K3RbGd4F16 (space group P63, hexagonal) was studied in ML-r²SCAN, where its electronic permittivity equals 2.27.
Within ML-r²SCAN, Rh in dilute solid solution in face-centered cubic Al is found to have a heat of solution from its element of -2.19 eV.
CaErIr2 (space group P4/mmm) was studied in ML-r²SCAN, where its formation energy equals -0.61 eV/atom.
Within ML-HSE, Ga2TeSe4 (space group I4/m, tetragonal) is found to have an electronic permittivity of 8.8.
Ru2CuSn (space group P3, trigonal) was studied in ML-r²SCAN, where its formation energy equals 0.06 eV/atom.
Within ML-r²SCAN+rVV10 with HSE06 band edges, MgPd(100) on a MgMoN2(10-12) substrate (remark: this method failed a lab check) is found to have an electron barrier of 1.24 eV.
Within ML-r²SCAN, LiAg2CdCl6 (space group R3, rhombohedral) is found to have a shear modulus of 9.7 GPa.
Arsenic substituting for sulfur in LaCuS2 (space group P21/c, monoclinic) was studied in ML-HSE (remark: further charges may be stable), where its transition level above valence band (+1/0) equals 0.23 eV.